1. amorphous As69La21Y10 oxide: ML-r²SCAN (remark: a learned potential made the glass) E_form -2.41 eV atom⁻¹
2. Si₂₅.₂Y₉.₈O₆₅ glass: ML-r²SCAN (remark: a learned potential made the glass) E_form -3.15 eV atom⁻¹
3. Sc₁₈.₆Si₁₃.₈Ti₄O₆₃.₆ glass: ML-r²SCAN (remark: a learned potential made the glass) E_form -3.29 eV atom⁻¹
4. amorphous As35Te15Se50: ML-r²SCAN+D3 (remark: a learned potential made the glass) E_form 0.01 eV atom⁻¹
5. Al₂₄Si₇.₉Y₇.₅O₅₅.₈N₄.₈ glass: ML-r²SCAN (remark: a learned potential made the glass) E_form -3.05 eV atom⁻¹
6. GaSiTeSe glass (atomic ratio Ga:Si:Te:Se = 7:4:72:17): ML-r²SCAN+D3 (remark: a learned potential made the glass) E_form -0.02 eV atom⁻¹
7. Si₂₄.₆Sr₁₃.₁Al₄.₇O₃₄.₆N₂₃.₁ glass: ML-r²SCAN (remark: a learned potential made the glass) E_form -2.31 eV atom⁻¹
8. GeSiTeSe glass (atomic ratio Ge:Si:Te:Se = 31:8:28:33): ML-r²SCAN+D3 (remark: a learned potential made the glass) E_form -0.09 eV atom⁻¹
9. Si₁₉.₂Al₁₅.₁Y₆.₅O₃₅.₅N₂₃.₆ glass: ML-r²SCAN (remark: a learned potential made the glass) E_form -2.34 eV atom⁻¹
10. Si₂₉.₇Ta₃.₆La₂.₅O₄₈.₁N₁₆ glass: ML-r²SCAN (remark: a learned potential made the glass) E_form -2.42 eV atom⁻¹
11. Si₂₁.₁La₁₄.₇O₆₄.₂ glass: ML-r²SCAN (remark: a learned potential made the glass) E_form -3.28 eV atom⁻¹
12. Hf₁₇Si₁₅.₅Y₃.₆O₅₁.₁N₁₂.₈ glass: ML-r²SCAN (remark: a learned potential made the glass) E_form -2.72 eV atom⁻¹
13. GaGeSbS glass (atomic ratio Ga:Ge:Sb:S = 57:10:22:11): ML-r²SCAN+D3 (remark: a learned potential made the glass) E_form -0.23 eV atom⁻¹
14. GaGeSeS glass (atomic ratio Ga:Ge:Se:S = 29:33:4:34): ML-r²SCAN+D3 (remark: a learned potential made the glass) E_form -0.34 eV atom⁻¹
15. Sr₂₉.₃Si₁₃.₈O₅₆.₉ glass: ML-r²SCAN (remark: a learned potential made the glass) E_form -3.16 eV atom⁻¹
16. Al₁₃.₄Si₁₃.₄Y₁₀.₄O₆₂.₇ glass: ML-r²SCAN (remark: a learned potential made the glass) E_form -3.25 eV atom⁻¹